# Neural-network predictions for possibly hypothetical materials

[ML-HSE06 + spin-orbit coupling] Ge/Si0.21875Ge0.65625Sn0.125 on Zn0.75Cd0.25Se(001) (remark: this method failed a lab check): electron barrier from the first layer into the second = 0.12 eV
[ML-r2SCAN+rVV10] amorphous Si43Cr43H7N7 at 2.580 g/cm³ (remark: a learned potential made the glass): formation energy = 0.12 eV/atom
[an ML model of the study of adsorption in HSE06 (starting from r2SCAN's structures)] Ba2SrCaPt4O12 (P1), (02-1) surface: adsorption energy of CO by HSE06 = -1.76 eV
[ML-r²SCAN] Ca3P2 (R3m), (01-15) surface: surface energy = 0.74 J/m²
[ML-r2SCAN with HSE06's shift] a-Te-Sb-Si-Ge (24 at.% Sb, 18 at.% Si and 14 at.% Ge, balance Te) (remark: a learned potential made the glass; this method failed a lab check): estimated Tauc gap = 0.67 eV
[ML-r2SCAN+rVV10 with HSE06 band edges] Ti(0001) on TiO2(101) (rutile structure): electron barrier = 0.38 eV
[ML-HSE06] Sr3Al2As4 (C2/c), Si on Al's site (remark: further charges may be stable): transition level above valence band (+1/0) = 1.50 eV
[ML-r²SCAN] Ta₁₅In₁₂C₁₇ (Immm), C–Ta antisite pair, charge: 0: energy to exchange two nearby atoms = 7.08 eV
[ML-HSEsol] Cu₁₆PoMo₇O₃₂ (P1): formation energy = -1.26 eV per atom
[ML-r2SCAN+rVV10] strontium metaniobate (011)/zirconium monotelluride (10-11) interface (remark: this method failed a lab check): work of separation = 1.78 J/m²
[ML-r2SCAN+rVV10] amorphous Se68Sr18Zr14 oxide (remark: a learned potential made the glass): formation energy = -1.80 eV/atom
[ML-r²SCAN] Sb4CN3 (C2): bulk modulus = 19.9 GPa